Estimated by a model fitted to DFT

| Formula | Theory | Remark | Result |
|---|---|---|---|
| TiAl (001)/GdTaO4 (001) junction | ML-estimated r2SCAN+rVV10 | this method failed a lab check: work of separation | ideal work of separation (W_sep) 2.42 J/m^2 |
| YB4 (100)/Ti2GaC (0001) junction | ML-estimated r2SCAN+rVV10 | - | ideal work of separation (W_sep) 3.14 J/m^2 |
| tetragonal GeO2 (100)/AgGaSe2 (110) junction | ML-estimated r2SCAN+rVV10 | - | ideal work of separation (W_sep) 0.41 J/m^2 |
| LaMg2 (111)/Ge (111) junction | ML-estimated r2SCAN+rVV10 | this method failed a lab check: work of separation | ideal work of separation (W_sep) 2.41 J/m^2 |
| CuPd (110)/Y2Si2O7 (110) | ML-estimated r2SCAN+rVV10 | this method failed a lab check: a work of adhesion's change between two substrates | separation work 1.08 J/m^2 |
| ScAl3 (100)/ThNi2 (10-11) junction | ML-estimated r2SCAN+rVV10 | - | ideal work of separation (W_sep) 3.19 J/m^2 |
| TiRu (111)/Cd2GeAs4 (100) junction | ML-estimated r2SCAN+rVV10 | this method failed a lab check: work of separation | ideal work of separation (W_sep) 3.13 J/m^2 |
| YbIn (111)/PtIn2 (111) junction | ML-estimated r2SCAN+rVV10 | - | ideal work of separation (W_sep) 1.9 J/m^2 |
| F-43m InP(110) on C2/c LaNbO4(010) | ML-estimated r2SCAN+rVV10 | - | ideal work of separation (W_sep) 0.42 J/m^2 |
| Hf (10-11)/KPrS2 (10-14) junction | ML-estimated r2SCAN+rVV10 | this method failed a lab check: work of separation | ideal work of separation (W_sep) 1.32 J/m^2 |
| Hf2Ge (101)/Pd7Se2 (10-1) junction | ML-estimated r2SCAN+rVV10 | - | ideal work of separation (W_sep) 4.01 J/m^2 |
| Fm-3m ScSe(100) on Fd-3m Ca2Ta2O7(100) | ML-estimated r2SCAN+rVV10 | this method failed a lab check: work of separation | ideal work of separation (W_sep) 0.73 J/m^2 |
| Ti2InN (10-10)/monoclinic MoTe2 (001) junction | ML-estimated r2SCAN+rVV10 | - | ideal work of separation (W_sep) 0.79 J/m^2 |
| YMg (110)/SnO2 (100) junction | ML-estimated r2SCAN+rVV10 | this method failed a lab check: work of separation | ideal work of separation (W_sep) 4.92 J/m^2 |
| V (111)/PbF4 (001) junction | ML-estimated r2SCAN+rVV10 | this method failed a lab check: work of separation | ideal work of separation (W_sep) 6.9 J/m^2 |
| VIr3 (110)/Nb3Te (110) junction | ML-estimated r2SCAN+rVV10 | - | ideal work of separation (W_sep) 6.24 J/m^2 |
| NbB2 (0001)/Ru4Si3 (001) junction | ML-estimated r2SCAN+rVV10 | - | ideal work of separation (W_sep) 5.33 J/m^2 |
| Nb5N6 (10-10)/In (110) junction | ML-estimated r2SCAN+rVV10 | - | ideal work of separation (W_sep) 2.12 J/m^2 |
| V2C (010)/YbHg (110) junction | ML-estimated r2SCAN+rVV10 | - | ideal work of separation (W_sep) 2.82 J/m^2 |
| monoclinic Al2O3 (100)/AlInAs2 (112) [zincblende (110)] junction | ML-estimated r2SCAN+rVV10 | - | ideal work of separation (W_sep) 0.38 J/m^2 |
| C2/m Ga2O3(100) on C2/c Ba2ZnO3(001) | ML-estimated r2SCAN+rVV10 | - | ideal work of separation (W_sep) 1.15 J/m^2 |
| NbPd3 (112)/Ag2SO4 (001) junction | ML-estimated r2SCAN+rVV10 | this method failed a lab check: work of separation | ideal work of separation (W_sep) 1.89 J/m^2 |
| DyH2 (111)/MoP (10-10) junction | ML-estimated r2SCAN+rVV10 | - | ideal work of separation (W_sep) 2.46 J/m^2 |
| AgMg(110) on Ta2B(101) (CuAl2 structure) | ML-estimated r2SCAN+rVV10 | this method has passed no lab check, and failed one on pairs that react | separation work 2.8 J/m^2 |
| Hf3Te2 (001)/PtS (110) junction | ML-estimated r2SCAN+rVV10 | this method failed a lab check: work of separation | ideal work of separation (W_sep) 0.64 J/m^2 |
| PdCu3 (110)/TbMg (100) junction | ML-estimated r2SCAN+rVV10 | - | ideal work of separation (W_sep) 3.37 J/m^2 |
| CoB (210)/BaSrTi2O6 (110) [perovskite (100)] junction | ML-estimated r2SCAN+rVV10 | this method failed a lab check: work of separation | ideal work of separation (W_sep) 1.57 J/m^2 |
| Ta (110)/WO3 (010) | ML-estimated r2SCAN+rVV10 | this method failed a lab check: a work of adhesion's change between two substrates | separation work 2.9 J/m^2 |
| CaBr2 (100)/SnS (100) junction | ML-estimated r2SCAN+rVV10 | - | ideal work of separation (W_sep) 0.2 J/m^2 |
| Tl(0001) on HfO2(100) (polar orthorhombic hafnia structure) | ML-estimated r2SCAN+rVV10 | this method failed a lab check: a work of adhesion's change between two substrates | separation work 0.54 J/m^2 |
| Si (110)/RbDyO2 (0001) junction | ML-estimated r2SCAN+rVV10 | - | ideal work of separation (W_sep) 0.34 J/m^2 |
| TaSi2 (10-11)/ScPt (111) junction | ML-estimated r2SCAN+rVV10 | - | ideal work of separation (W_sep) 3.42 J/m^2 |